Estimated by a model fitted to DFT

{"compound": "Te2O5(001) deposited on CaMg2Bi2(0001)", "method": "estimated r2SCAN+rVV10", "work of interfacial separation [J m⁻²]": 1}
{"compound": "Fm-3m CoSi2(110) on Fm-3m K2O(110)", "method": "estimated r2SCAN+rVV10", "remark": "this method failed a lab check: work of separation", "work of interfacial separation [J m⁻²]": 1.17}
{"compound": "Nb4O5(101) deposited on ScTe(10-10)", "method": "estimated r2SCAN+rVV10", "work of interfacial separation [J m⁻²]": 1.16}
{"compound": "RbDyS2(0001) deposited on NaYS2(0001)", "method": "estimated r2SCAN+rVV10", "work of interfacial separation [J m⁻²]": 1.2}
{"compound": "calcium hexaboride-type YB6(111) covered by Sc(0001)", "method": "estimated r2SCAN+rVV10", "remark": "this method has passed no lab check, and failed one on pairs that react", "work of separation (WoS) [J m⁻²]": 3.08}
{"compound": "BaNbO3(110) deposited on Ba3As2O8(0001)", "method": "estimated r2SCAN+rVV10", "remark": "this method failed a lab check: work of separation", "work of interfacial separation [J m⁻²]": 0.65}
{"compound": "ZnSe(110) deposited on CdSnP2(110)", "method": "estimated r2SCAN+rVV10", "work of interfacial separation [J m⁻²]": 1.29}
{"compound": "P63mc AlN(11-20) on R-3m B(11-20)", "method": "estimated r2SCAN+rVV10", "work of interfacial separation [J m⁻²]": 2.48}